Machine-learning estimates for known or invented materials.

ML-r²SCAN run on Na3Te2 (I4/mmm, tetragonal), (001)-oriented surface finished: work function = 3.96 eV